Surrogate-model predictions (not simulated directly):

Q: What does ML-DFT (r2SCAN) give for a HfP(221) slab (Pm-3m)?
A: The work function is 4.00 eV.